Estimates, from a fitted model

For each compound: ML-estimated fundamental band gap [eV]; ML-estimated Debye temperature [kelvin]; ML-estimated energy of formation [eV atom⁻¹]
RbDyZnTe3: 1.7 156 -1.2
Sn0.92In0.08Te: 0.27 192 -0.30
SmClS: 2.9 259 -2.5
AgSn0.88Bi0.12Se2: 0.66 171 -0.33
Al0.2In0.8N: 1.6 438 -0.38
PdNi(SO4)2: 2.5 342 -1.4
Cs2Cd3Se4: 2.7 148 -1.0
Y0.99La0.01SeBO2: 3.4 260 -2.7